Task: estimate the ML-r2SCAN on a learned potential's paths result for N vacancy hopping in LaMnN₃ in No. 12 (ion charge: -3, path: the easiest).
Answer: migration energy 1.01 eV

Task: estimate the ML-HSE06 on a learned potential's paths result for O vacancy hopping in CaY₂O₄ in No. 62 (ion charge: -2, path: the easiest).
Answer: migration energy 0.48 eV

Q: What does ML-r2SCAN on a learned potential's paths give for Mg vacancy hopping in Mg₄Ta₂O₉ in No. 165 (ion charge: 2, path: the easiest)?
A: The migration energy is 1.23 eV.

Q: What does ML-r2SCAN on a learned potential's paths give for O vacancy hopping in Ag₁₃Sb₁₂O₃₇ in No. 146 (path: the easiest)?
A: The migration energy is 0.91 eV.

Task: estimate the ML-r2SCAN on a learned potential's paths result for Zn migration by the interstitial mechanism in ZnGeO3 in R-3 (charge: 2, path: the easiest).
Answer: migration energy 1.25 eV

Q: What does ML-r2SCAN+rVV10 on a learned potential's paths give for Ca vacancy hopping in Ca₃YS₄ in No. 65 (path: the easiest)?
A: The migration energy is 1.77 eV.

Task: estimate the ML-r2SCAN on a learned potential's paths result for O migration by the vacancy mechanism in Ru2TaO6 in Cmmm (path: the easiest).
Answer: migration energy 1.59 eV

Q: What does ML-r2SCAN on a learned potential's paths give for Zn vacancy hopping in zinc metatitanate in No. 148 (ion charge: 2, path: the easiest)?
A: The migration energy is 0.78 eV.

Task: estimate the ML-HSE06 on a learned potential's paths result for Sc vacancy hopping in scandium pyrogermanate in No. 12 (ion charge: 3, path: the easiest).
Answer: migration energy 1.69 eV

Q: What does ML-r2SCAN on a learned potential's paths give for diffusion of interstitial Fe in YRu₂Fe₉ in No. 191 (path: the easiest)?
A: The migration energy is 0.58 eV.

Task: estimate the ML-HSE06 on a learned potential's paths result for diffusion of interstitial Rb in Rb₅SiAs₃ in No. 62 (ion charge: 3, path: the easiest).
Answer: migration energy 0.19 eV

Q: What does ML-r2SCAN on a learned potential's paths give for diffusion of interstitial Zn in zinc metastannate in No. 148 (ion charge: 2, path: the easiest)?
A: The migration energy is 1.53 eV.

Task: estimate the ML-r2SCAN+rVV10 on a learned potential's paths result for S vacancy hopping in bismuth(III) sulfide in No. 166 (ion charge: -2, path: the easiest).
Answer: migration energy 1.01 eV

Task: estimate the ML-r2SCAN on a learned potential's paths result for diffusion of interstitial Ge in LaNi₂Ge₂ in No. 139 (path: the easiest).
Answer: migration energy 0.30 eV

Task: estimate the ML-HSE06 on a learned potential's paths result for Sc vacancy hopping in Pd₃Sc₂S₆ in No. 229 (ion charge: 2, path: the easiest).
Answer: migration energy 1.26 eV

Task: estimate the ML-r2SCAN+rVV10 on a learned potential's paths result for Bi migration by the interstitial mechanism in VBi7Se8O7 in C2 (charge: 3, path: the easiest).
Answer: migration energy 0.65 eV